Note: every value here is a machine-learned estimate of the named method's result; none was calculated or measured. Some random noise has been added.

Note on the complex formed when interstitial molybdenum joins a vacant site bordered by three B in substitutional positions in elemental silicon: trap binding energy (last interstitial only, all species neutral, positive if trapped) with ML-estimated HSE06 is 3.67 eV.
Next is a single scandium interstitial held at a monovacancy with one B substituted in its first shell in silicon-I (remark: all defects neutral), where ML-estimated HSE06 puts the interstitial trapping energy at 4.1 eV.
Result for Be on Si's site next to Pd on Si's site in diamond cubic Si (Fd-3m), ML-estimated HSE06 level, binding energy for neutral defects (positive means attraction): 0.9 eV.
The ML-estimated HSE06 number for the binding energy (positive if they attract) (between neutral defects) of a Ta$_{i}$-N$_{Si}$ pair in zinc-blende SiGe (ordered alloy) is 2.8 eV.
With ML-estimated HSE06, the E_bind (neutral pair from neutral constituents, positive = bound) for Na on Ge's site next to Pd on Si's site in zinc-blende SiGe (F-43m, an ordered alloy) is about 1.57 eV.
ML-estimated HSE06 | Cr at a substitutional site adjacent to Re at a substitutional site in Si-I | binding energy of the complex (neutral defects, positive means attraction) | 1.6 eV
When interstitial tungsten bound to a vacancy with three Mg on neighbouring lattice sites in Ge (germanium) (remark: all defects neutral) is treated with ML-estimated HSE06, the incremental interstitial binding energy is 2.3 eV.
